Throughout this document, values are a machine-learned model's estimates of what the named functional would produce, not calculations or measurements. Some random noise has been added.

Our ML-estimated HSE06 estimate of the binding energy (cost of moving the two defects far apart, all species neutral) for the first-neighbour pair formed by interstitial Mn and N substituting for O in ZrO2 (P21/c) is about 3.7 eV.
Question: For a single Al vacancy as a nearest neighbour of substitutional Ge on the Al site in AlAs (F-43m), what is the defect-pair binding energy (all species neutral, positive for attraction) in ML-estimated HSE06? Answer: 2.05 eV.
The ML-estimated HSE06 number for the neutral binding energy (referenced to the two isolated neutral defects, positive if pairing is favoured) of substitutional Co on the Ge site paired with the As_O substitutional defect at nearest-neighbour distance in GeO2 (P3121) is 2.4 eV.
Property: defect-defect binding energy; system: a complex of one Nb atom in place of a host W atom and Ge substituting for W at nearest-neighbour separation in monolayer WSe2 (remark: all defects neutral); ML-estimated HSE06 value: 0.7 eV.
Result for the Ti_Y substitutional defect in the first coordination shell of an extra Li atom between lattice sites in Y2O3 (Ia-3), ML-estimated HSE06 level, defect binding energy (pair and separate parts all uncharged, positive means bound): 1.0 eV.
If ML-estimated HSE06 is used for Cr at an interstitial site and substitutional As on the O site on neighbouring sites in β-Ga2O3, the resulting binding energy (separated minus paired, all defects neutral) is 2.4 eV.
Turning to a complex of the As_F substitutional defect and interstitial C at nearest-neighbour separation in CaF2 (Fm-3m), the ML-estimated HSE06 neutral-state binding energy amounts to about 4.3 eV.
If ML-estimated HSE06 is used for the nearest-neighbour pair of Pd substituting for Hf and B on the Hf sublattice in polar orthorhombic HfO2, the resulting complex binding energy (sum of the two neutral formation energies minus that of the neutral pair) is 0.8 eV.
With exchange and correlation described by ML-estimated HSE06, the pairwise binding energy for one Al atom adsorbed on the sheet immediately neighbouring substitutional B on the Te site in monolayer MoTe2 (remark: all defects neutral) is 1.7 eV.
Applied to an interstitial O atom as a nearest neighbour of Sc on the Ca sublattice in CaF2 (Fm-3m), ML-estimated HSE06 gives the binding energy (separated minus paired, all defects neutral) as 6.2 eV.
In ML-estimated HSE06, the pair stabilization energy (energy saved by combining two neutral defects into a neutral complex) associated with substitutional Te on the S site paired with a single Mo interstitial at nearest-neighbour distance in ZnS is about 0.51 eV.
The table lists the ML-estimated HSE06 binding energy (neutral pair relative to its separate neutral parts, positive if bound) for an interstitial B atom and Se occupying one N site in adjacent positions in the GaN lattice as about 0.20 eV.
